Estimates for ideal, clean interfaces

{"formula": "I4̄3d Y₂C₃ (100)/Fm3̄m Rh (100) junction", "xc": "ML-estimated r2SCAN+rVV10", "work per unit area to separate the interface into two free surfaces [J/m^2]": 3.36}
{"formula": "P4/nmm TaMoN(001) on Fd-3m LaRu2(100)", "xc": "ML-estimated r2SCAN+rVV10", "work per unit area to separate the interface into two free surfaces [J/m^2]": 2.11}
{"formula": "Fd-3m Bi2Ir2O7(100) on Cmcm HfGe2(010)", "xc": "ML-estimated r2SCAN+rVV10", "work per unit area to separate the interface into two free surfaces [J/m^2]": 2.77}
{"formula": "Ce (001)–orthorhombic perovskite-type CaTiO₃ (100) interface", "xc": "ML-estimated r2SCAN+rVV10", "remark": "this method failed a lab check: a work of adhesion's change between two substrates", "reversible work per unit area to separate the interface into two free surfaces [J/m^2]": 2.03}
{"formula": "Pc Ag₂ZnSiS₄ (010)/Fm3̄m CeO₂ (111) junction", "xc": "ML-estimated r2SCAN+rVV10", "work per unit area to separate the interface into two free surfaces [J/m^2]": 0.83}
{"formula": "Al(001) on N-ended Ta2N(11−21) (ε-Fe2N structure)", "xc": "ML-estimated r2SCAN+rVV10", "remark": "this method has passed no lab check, and failed one on pairs that react", "reversible work per unit area to separate the interface into two free surfaces [J/m^2]": 2.04}
{"formula": "Pm3̄m CuAu₃ (100)/Pm3̄m YbIn (100) junction", "xc": "ML-estimated r2SCAN+rVV10", "work per unit area to separate the interface into two free surfaces [J/m^2]": 2.89}
{"formula": "P6₃/mmc ZrNi₃ (101̄0)/Fm3̄m Na₂Te (111) junction", "xc": "ML-estimated r2SCAN+rVV10", "remark": "this method failed a lab check: work of separation", "work per unit area to separate the interface into two free surfaces [J/m^2]": 1.1}
{"formula": "P6₃/mmc Mg (101̄1)/Fd3̄m MgAl₂O₄ (100) junction", "xc": "ML-estimated r2SCAN+rVV10", "remark": "this method failed a lab check: work of separation", "work per unit area to separate the interface into two free surfaces [J/m^2]": 1.87}
{"formula": "Fm-3m PbTe(110) on Pnma GeSe(100)", "xc": "ML-estimated r2SCAN+rVV10", "work per unit area to separate the interface into two free surfaces [J/m^2]": 0.45}
{"formula": "Zr (0001)–Sc-terminated aluminium diboride-type ScB₂ (0001) interface", "xc": "ML-estimated r2SCAN+rVV10", "remark": "this method has passed no lab check, and failed one on pairs that react", "reversible work per unit area to separate the interface into two free surfaces [J/m^2]": 3.08}
{"formula": "P6₃/mmc Ru (0001)/Cmcm ZrSi (001) junction", "xc": "ML-estimated r2SCAN+rVV10", "work per unit area to separate the interface into two free surfaces [J/m^2]": 4.15}
{"formula": "Pm3̄m RuAl (100)/P6₃/mmc BN (0001) junction", "xc": "ML-estimated r2SCAN+rVV10", "remark": "this method failed a lab check: work of separation", "work per unit area to separate the interface into two free surfaces [J/m^2]": 1.48}
{"formula": "Pm3̄m BaNbO₃ (100)/F4̄3m InP (110) junction", "xc": "ML-estimated r2SCAN+rVV10", "remark": "this method failed a lab check: work of separation", "work per unit area to separate the interface into two free surfaces [J/m^2]": 0.98}
{"formula": "Fm3̄m TaN (100)/R3̄c AlF₃ (011̄2) junction", "xc": "ML-estimated r2SCAN+rVV10", "remark": "this method failed a lab check: work of separation", "work per unit area to separate the interface into two free surfaces [J/m^2]": 0.71}
{"formula": "Pm3̄m ScPt₃ (100)/Pnma NiGe (001) junction", "xc": "ML-estimated r2SCAN+rVV10", "work per unit area to separate the interface into two free surfaces [J/m^2]": 3.33}
{"formula": "Fm3̄m ZrB₁₂ (100)/Pm3̄m K₃OI (100) junction", "xc": "ML-estimated r2SCAN+rVV10", "remark": "this method failed a lab check: work of separation", "work per unit area to separate the interface into two free surfaces [J/m^2]": 2.39}
{"formula": "Pm3̄m Ni₃Si (110)/Im3̄m W (110) junction", "xc": "ML-estimated r2SCAN+rVV10", "work per unit area to separate the interface into two free surfaces [J/m^2]": 5.2}
{"formula": "Fm3̄m ErSb (100)/Fm3̄m TiN (100) junction", "xc": "ML-estimated r2SCAN+rVV10", "work per unit area to separate the interface into two free surfaces [J/m^2]": 1.18}
{"formula": "Im3̄m Fe (110)/P4/nmm LaCuOSe (101) junction", "xc": "ML-estimated r2SCAN+rVV10", "remark": "this method failed a lab check: work of separation", "work per unit area to separate the interface into two free surfaces [J/m^2]": 1.85}
{"formula": "Fm3̄m Pd (100)/P6₂22 TaGe₂ (101̄0) junction", "xc": "ML-estimated r2SCAN+rVV10", "work per unit area to separate the interface into two free surfaces [J/m^2]": 4.13}
{"formula": "P6/mmm VB₂ (101̄1)/P6₃/mmc WS₂ (0001) junction", "xc": "ML-estimated r2SCAN+rVV10", "remark": "this method failed a lab check: work of separation", "work per unit area to separate the interface into two free surfaces [J/m^2]": 0.42}
{"formula": "C2/m HgCdO₂ (111̄)/P6₃/mmc LiNbO₂ (0001) junction", "xc": "ML-estimated r2SCAN+rVV10", "work per unit area to separate the interface into two free surfaces [J/m^2]": 1.13}
{"formula": "Pnma CoB (001)/Pm3̄m LuMg (100) junction", "xc": "ML-estimated r2SCAN+rVV10", "work per unit area to separate the interface into two free surfaces [J/m^2]": 4.06}
{"formula": "Fd3̄m Bi₂Ir₂O₇ (100)/P4/mbm RbAlF₄ (001) junction", "xc": "ML-estimated r2SCAN+rVV10", "remark": "this method failed a lab check: work of separation", "work per unit area to separate the interface into two free surfaces [J/m^2]": 0.61}
{"formula": "Pd (001)–Ti-terminated 211 MAX-type Ti₂AlN (0001) interface", "xc": "ML-estimated r2SCAN+rVV10", "remark": "this method has passed no lab check, and failed one on pairs that react", "reversible work per unit area to separate the interface into two free surfaces [J/m^2]": 5.7}
{"formula": "Pnma Co₂Si (001)/P6₃/mmc Ti₂GaN (0001) junction", "xc": "ML-estimated r2SCAN+rVV10", "work per unit area to separate the interface into two free surfaces [J/m^2]": 4.88}
{"formula": "Pnma SrCaSi (100)/F4̄3m BN (111)A junction", "xc": "ML-estimated r2SCAN+rVV10", "work per unit area to separate the interface into two free surfaces [J/m^2]": 1.83}
{"formula": "Pnma PtGe (001)/C2/m Lu₂Si₂O₇ (110) junction", "xc": "ML-estimated r2SCAN+rVV10", "remark": "this method failed a lab check: work of separation", "work per unit area to separate the interface into two free surfaces [J/m^2]": 0.79}
{"formula": "Tl (0001)–Zr-terminated orthorhombic perovskite-type CaZrO₃ (010) interface", "xc": "ML-estimated r2SCAN+rVV10", "remark": "this method failed a lab check: a work of adhesion's change between two substrates", "reversible work per unit area to separate the interface into two free surfaces [J/m^2]": 0.6}
{"formula": "P6₃/mmc Ti₂InN (0001)/C2/m CuAl (101̄) junction", "xc": "ML-estimated r2SCAN+rVV10", "work per unit area to separate the interface into two free surfaces [J/m^2]": 3.78}
{"formula": "P3̄m1 La₂O₃ (011̄1)/R3̄m Bi₂GeTe₄ (0001) junction", "xc": "ML-estimated r2SCAN+rVV10", "work per unit area to separate the interface into two free surfaces [J/m^2]": 0.41}